{"formula": "K (110) bonded to AlPO₄ (101̄2)", "xc": "ML-r²SCAN+rVV10", "remark": "this method failed a lab check", "W_sep [J/m²]": 0.52}
{"formula": "Cr (110) bonded to MoN-ended MoN (112̄0)", "xc": "ML-r²SCAN+rVV10", "remark": "this method failed a lab check", "W_sep [J/m²]": 4.09}
{"formula": "AgMg (110) bonded to Pd₂Si (101̄1)", "xc": "ML-r²SCAN+rVV10", "remark": "this method failed a lab check", "W_sep [J/m²]": 2.25}
{"formula": "TiAl (101) bonded to Zr-ended ZrB₂ (0001)", "xc": "ML-r²SCAN+rVV10", "remark": "this method failed a lab check", "W_sep [J/m²]": 3.87}
{"formula": "Zn (0001) bonded to NiGe (111)", "xc": "ML-r²SCAN+rVV10", "remark": "this method failed a lab check", "W_sep [J/m²]": 1.65}
{"formula": "Li (110) bonded to Bi₂O₃ (010)", "xc": "ML-r²SCAN+rVV10", "remark": "this method failed a lab check", "W_sep [J/m²]": 1.89}
{"formula": "Zn(0001) on YB2(10−11) (aluminium diboride structure)", "xc": "ML-r²SCAN+rVV10", "remark": "this method failed a lab check", "W_sep [J/m²]": 2.05}
{"formula": "Co (0001) bonded to MoO₂ (100)", "xc": "ML-r²SCAN+rVV10", "remark": "this method failed a lab check", "W_sep [J/m²]": 1.93}
{"formula": "CuAu(101) on Li2SiO3(100) (lithium metasilicate structure)", "xc": "ML-r²SCAN+rVV10", "remark": "this method failed a lab check", "W_sep [J/m²]": 0.51}
{"formula": "Pt₃Sn (111) bonded to HfN (110)", "xc": "ML-r²SCAN+rVV10", "remark": "this method failed a lab check", "W_sep [J/m²]": 3.67}
{"formula": "Ir(111) on Mo-ended Mo2B(001) (CuAl2 structure)", "xc": "ML-r²SCAN+rVV10", "remark": "this method failed a lab check", "W_sep [J/m²]": 6.03}
{"formula": "Cr (110) bonded to ZnO (101̄0)", "xc": "ML-r²SCAN+rVV10", "remark": "this method failed a lab check", "W_sep [J/m²]": 2.34}
{"formula": "Ba (110) bonded to PtCoO₂ (112̄0)", "xc": "ML-r²SCAN+rVV10", "remark": "this method failed a lab check", "W_sep [J/m²]": 2.85}
{"formula": "Ir (001) bonded to La-ended La₂SiO₅ (010)", "xc": "ML-r²SCAN+rVV10", "remark": "this method failed a lab check", "W_sep [J/m²]": 1.33}
{"formula": "Zr (0001) bonded to BeAl₂O₄ (100)", "xc": "ML-r²SCAN+rVV10", "remark": "this method failed a lab check", "W_sep [J/m²]": 2.25}
{"formula": "Ir(001) on MgTiO3(10−14) (ilmenite structure)", "xc": "ML-r²SCAN+rVV10", "remark": "this method failed a lab check", "W_sep [J/m²]": 1.41}
{"formula": "Pb (001) bonded to Ca-ended CaTiO₃ (010)", "xc": "ML-r²SCAN+rVV10", "remark": "this method failed a lab check", "W_sep [J/m²]": 0.47}
{"formula": "Tl (0001) bonded to Zr-ended SrZrO₃ (101)", "xc": "ML-r²SCAN+rVV10", "remark": "this method failed a lab check", "W_sep [J/m²]": 0.62}
{"formula": "Sb (0001) bonded to MgGa₂O₄ (001)", "xc": "ML-r²SCAN+rVV10", "remark": "this method failed a lab check", "W_sep [J/m²]": 0.36}
{"formula": "Rh(001) on Ti-ended Ti2SnC(0001) (211 MAX structure)", "xc": "ML-r²SCAN+rVV10", "remark": "this method failed a lab check", "W_sep [J/m²]": 6.30}
{"formula": "CuPd (110) bonded to NiSi₂ (110)", "xc": "ML-r²SCAN+rVV10", "remark": "this method failed a lab check", "W_sep [J/m²]": 3.53}
{"formula": "Pt (001) bonded to NiGe (011)", "xc": "ML-r²SCAN+rVV10", "remark": "this method failed a lab check", "W_sep [J/m²]": 3.56}
{"formula": "Cu (001) bonded to SrMoO₃ (110)", "xc": "ML-r²SCAN+rVV10", "remark": "this method failed a lab check", "W_sep [J/m²]": 1.59}
{"formula": "Pd (001) bonded to Ta-ended ε-TaN-structured TaN (0001)", "xc": "ML-r²SCAN+rVV10", "remark": "this method failed a lab check", "W_sep [J/m²]": 5.92}